Learned estimates of DFT results (not simulated directly):

ML-r2SCAN meta-GGA run on (011̄2)-oriented Y₂AsBr₂ surface (space group R3̄m) finished: vacuum work function = 3.45 eV
ML-r²SCAN+rVV10 run on MgBe₂N₂(0001) on Mg₂SiO₄(010) (remark: this method failed a lab check) finished: work of separation = 1.24 J/m^2
ML-r²SCAN+rVV10 run on Rb₂Y₂HfS₆ (space group C2/m) finished: effective mass (holes) = 0.86 m0
ML-r2SCAN meta-GGA run on yttrium chromate(VI) (space group Pba2), (110) surface plane finished: surface energy = 0.57 J/m^2
ML-r²SCAN+rVV10 with HSE06 band edges run on GaP(100) on Ga₂Te₅(101) finished: Ev(GaP) - Ev(Ga₂Te₅) = 0.04 eV
ML-r²SCAN with hybrid band edges run on a-Zn₀.₆Tb₀.₄O₁.₂/GaN interface (remark: a learned potential made the glass; this method failed a lab check; 4f levels left out) finished: conduction band offset (CBO, Zn₀.₆Tb₀.₄O₁.₂ minus GaN) = 0.13 eV
ML-r²SCAN+rVV10 run on (011)-oriented copper silver selenide surface (space group Cmcm) finished: E_vac − E_VBM = 4.96 eV
ML-r²SCAN+rVV10 with HSE06 band edges run on NbC(100)/ZrS₃(001) Schottky contact (remark: this method failed a lab check) finished: ΦBn = 0.16 eV
ML-r²SCAN+rVV10 run on amorphous As₀.₀₂Te₀.₃₃S₀.₆₅ (remark: a learned potential made the glass) finished: Young's modulus = 14.1 GPa
an ML model of a dielectric-dependent hybrid+SOC run on NaTa₀.₂₅Sb₀.₇₅O₃/AgNbO₃ interface, strained to SrTiO₃ (001) (remark: this method failed a lab check) finished: Ec(AgNbO₃) - Ec(NaTa₀.₂₅Sb₀.₇₅O₃) = -0.65 eV
ML-r²SCAN+rVV10 run on amorphous Sb₀.₃₇P₀.₀₅Se₀.₅₈ (remark: a learned potential made the glass) finished: density = 5.08 g/cc
ML-r²SCAN+rVV10 run on RhIr₂Se₄ (space group C2/m) finished: compression modulus = 136 GPa
ML-r2SCAN meta-GGA run on FeCdF₇ (space group P1̄) finished: shear modulus = 12.8 GPa
an ML model of a learned potential run on amorphous Ge38Sb8Si8Te46 finished: density = 5.18 g/cc
ML-r²SCAN+rVV10 run on Na₂MoO₂F₄ (space group C2/m) finished: effective mass (holes) = 8.9 m0
ML-r²SCAN+rVV10 run on Tl₃In₂I₅ (space group C2/m) finished: CBM effective mass = 0.31 m0
ML-r²SCAN+rVV10 run on Y₄SnTeSe₂ (space group P2/m) finished: predicted Eg = 0.00 eV
ML-r²SCAN+rVV10 run on P-4m2 HgCdTe2(001) [zincblende (100)] on P6/mmm YSi2(11-20) (remark: this method failed a lab check) finished: work of separation = 0.62 J/m^2
ML-r²SCAN+rVV10 run on amorphous Co47Si32Te21 oxide (remark: a learned potential made the glass) finished: density = 4.19 g/cc
ML-r2SCAN meta-GGA run on Mn₄ZnTe₅ (space group I4̄) finished: shear modulus = 13.3 GPa
ML-r2SCAN meta-GGA run on (120)-oriented La₄Fe surface (space group I4/m) finished: vacuum work function = 2.76 eV
ML-r2SCAN meta-GGA run on Rh₃Ir deposited on a-HfSiO₄ (remark: a learned potential made the glass) finished: rigid work of separation = 0.90 J/m^2
ML-r²SCAN+U and HSE06 run on Mn₄B₂Se₆O₂₅ (space group P3̄) finished: electronic part of the relative permittivity (εel) = 3.02
ML-r2SCAN meta-GGA run on SrAg₂V₄O₁₂ (space group P4/nbm), silver–strontium anti-site defect pair, charge: 0 finished: energy cost of swapping two nearby atoms = 1.08 eV